Rough figures, taken from calculations and perturbed at random

Q: What does approximate HSE give for the F$_{O}$–La$_{Hf}$ center in ferroelectric orthorhombic hafnia (remark: the host may rearrange around F_O–La_Hf(+2))?
A: The ε(1+/2+) − E$_v$ is 0.54 eV.